Machine-learning estimates, not calculations

Compound	Method	Remark	W_sep [J/m2]
P21/c NdS2(100) on Pm-3m TlBr(100)	surrogate r²SCAN+rVV10	-	0.43
P63/mmc Nb2AlC(0001) on R-3m RbHoSe2(0001)	surrogate r²SCAN+rVV10	this method failed a lab check: work of separation	0.39
ZrB12(110)/HfW2(100) stack	surrogate r²SCAN+rVV10	-	5.37
Ti2InN(0001)/CaTi2O4(021) stack	surrogate r²SCAN+rVV10	-	3.32
Nb(110)/hexagonal YSi2(11-20) stack	surrogate r²SCAN+rVV10	-	3.11
LiPb(01-12)/BaMgF4(010) stack	surrogate r²SCAN+rVV10	this method failed a lab check: work of separation	0.46
Rh(111) on CdF2(111) (fluorite structure)	surrogate r²SCAN+rVV10	this method failed a lab check: a work of adhesion's change between two substrates	0.98
A15 W(111)/CoGe(110) stack	surrogate r²SCAN+rVV10	-	5.33